Output of a DFT surrogate for known or invented materials (not calculations).

| Crystal | Space group | System | Method | Remark | Result |
|---|---|---|---|---|---|
| amorphous Nb94Zn6 oxide | - | - | ML-r2SCAN+rVV10 | a learned potential made the glass | ρ 4.2 g/cm^3 |
| HfN6Ti4(130) | Cmcm | - | ML-r²SCAN | - | adsorption energy E_ads of H at the r2SCAN level -0.5 eV |
| Ca3GdZn6Ge2B6Au2 | R3m | - | ML-r²SCAN | - | shear modulus G 57 GPa |
| BiCa2F | P21/c | Sn at the Bi position | ML-HSE06 | further charges may be stable | (0/1-) CTL above the VBM 0.5 eV |